Machine-learning estimates, not calculations

compound; theory; remark; result
film of Fm3̄m YB₁₂ (110) on Pm3̄m MgPd (110); ML-estimated r2SCAN+rVV10; -; work of separation per unit area 2.89 J m⁻²
P63/mmc Ti(0001) on Pm-3m CsPbCl3(100); ML-estimated r2SCAN+rVV10; this method failed a lab check: work of separation; work of separation per unit area 2.14 J m⁻²
P63/mmc MnAs(10-11) on I4/m Nb5Se4(110); ML-estimated r2SCAN+rVV10; -; work of separation per unit area 1.43 J m⁻²
P3121 GaPO4(0001) on P63/mmc GaSe(0001); ML-estimated r2SCAN+rVV10; -; work of separation per unit area 0.33 J m⁻²
film of P6/mmm BaAg₅ (0001) on P6₂22 NbGe₂ (0001); ML-estimated r2SCAN+rVV10; -; work of separation per unit area 1.95 J m⁻²
film of Pm3̄m LaZn (110) on P6₃/mmc Mg (0001); ML-estimated r2SCAN+rVV10; -; work of separation per unit area 1.48 J m⁻²
film of I4/m Ti₅Se₄ (110) on Fm3̄m HfC (100); ML-estimated r2SCAN+rVV10; -; work of separation per unit area 1.49 J m⁻²
film of Pm3̄m NiAl (110) on P3̄m1 MgI₂ (0001); ML-estimated r2SCAN+rVV10; this method failed a lab check: work of separation; work of separation per unit area 0.24 J m⁻²
film of Pmn2₁ Cu₂CdSiS₄ (010) on R3̄m RbNdS₂ (0001); ML-estimated r2SCAN+rVV10; -; work of separation per unit area 0.27 J m⁻²
film of Cmcm TiSi₂ (010) on C2/m BaBiO₃ (010); ML-estimated r2SCAN+rVV10; this method failed a lab check: work of separation; work of separation per unit area 3.52 J m⁻²
film of P6₃/mmc Ti (101̄0) on P3̄1c Ti₃O (0001); ML-estimated r2SCAN+rVV10; -; work of separation per unit area 4.34 J m⁻²
film of P2₁/m NbSe₃ (001) on P4/nmm LiOH (001); ML-estimated r2SCAN+rVV10; this method failed a lab check: work of separation; work of separation per unit area 0.23 J m⁻²
film of Pm3̄m HoTl (110) on Cmc2₁ Zn₂PN₃ (100); ML-estimated r2SCAN+rVV10; this method failed a lab check: work of separation; work of separation per unit area 1.94 J m⁻²
film of P6/mmm ThNi₂ (101̄0) on Im3̄m Cr (110); ML-estimated r2SCAN+rVV10; -; work of separation per unit area 4.36 J m⁻²
P-1 Bi4O7(010) on R-3m KTbS2(0001); ML-estimated r2SCAN+rVV10; -; work of separation per unit area 0.95 J m⁻²
film of P6₃/mmc MoS₂ (0001) on Fdd2 PdF₄ (010); ML-estimated r2SCAN+rVV10; -; work of separation per unit area 0.51 J m⁻²
film of Fm3̄m Rb₂Te (111) on Fm3̄m Rb₂S (111); ML-estimated r2SCAN+rVV10; -; work of separation per unit area 0.23 J m⁻²
film of Fddd TiSi₂ (001) on P2₁2₁2₁ BaGeO₃ (001); ML-estimated r2SCAN+rVV10; this method failed a lab check: work of separation; work of separation per unit area 0.96 J m⁻²
film of Fm3̄m Th (100) on Imm2 SrSi₆N₈ (010); ML-estimated r2SCAN+rVV10; this method failed a lab check: work of separation; work of separation per unit area 2.45 J m⁻²
film of I4/mmm SrGa₄ (112) on Pm3̄m HoHg (110); ML-estimated r2SCAN+rVV10; -; work of separation per unit area 1.79 J m⁻²
P-3m1 Ta2C(0001) on Pa-3 RuTe2(100); ML-estimated r2SCAN+rVV10; this method failed a lab check: work of separation; work of separation per unit area 2.67 J m⁻²
film of P6/mmm BaAg₅ (0001) on P6̄m2 WN (101̄0); ML-estimated r2SCAN+rVV10; -; work of separation per unit area 1.45 J m⁻²
film of P2₁/c HfO₂ (101̄) on P4₂/mnm RuIn₃ (101); ML-estimated r2SCAN+rVV10; -; work of separation per unit area 1.3 J m⁻²
Im-3m Na(110) on Fm-3m PtSn2(111); ML-estimated r2SCAN+rVV10; -; work of separation per unit area 1.25 J m⁻²
Fm-3m HfN(100) on Im-3m Na(110); ML-estimated r2SCAN+rVV10; -; work of separation per unit area 0.63 J m⁻²
Mg(0001) on MoB(112) (α-MoB structure); ML-estimated r2SCAN+rVV10; this method has passed no lab check, and failed one on pairs that react; interface separation energy 2.44 J m⁻²
film of Fm3̄m TbAs (100) on P6₃/mmc AgAlO₂ (101̄0); ML-estimated r2SCAN+rVV10; this method failed a lab check: work of separation; work of separation per unit area 0.97 J m⁻²
Al(001) on BaWO4(001) (scheelite structure); ML-estimated r2SCAN+rVV10; this method failed a lab check: a work of adhesion's change between two substrates; interface separation energy 0.64 J m⁻²
film of P3̄m1 Sc₂C (0001) on P6₃/mmc V₂GaC (101̄0); ML-estimated r2SCAN+rVV10; -; work of separation per unit area 2.23 J m⁻²
film of P6₃/mmc Cd (101̄1) on Fd3̄m HfW₂ (100); ML-estimated r2SCAN+rVV10; -; work of separation per unit area 3.14 J m⁻²
film of I4̄3d Y₂C₃ (110) on Pm3̄m YPt₃ (110); ML-estimated r2SCAN+rVV10; -; work of separation per unit area 4.12 J m⁻²
P4/nmm TaMoN(001) on Fd-3m ZnFe2O4(100); ML-estimated r2SCAN+rVV10; this method failed a lab check: work of separation; work of separation per unit area 2.58 J m⁻²